ML estimates for known or invented materials

With ML-r2SCAN+rVV10, we obtain for IrSc6O12 (No. 148) a hole mass of 5.9 m_0.
Calculations on ScCoCa2O6 (No. 14) with ML-r2SCAN+U yield a hole mass of 4.9 m_0.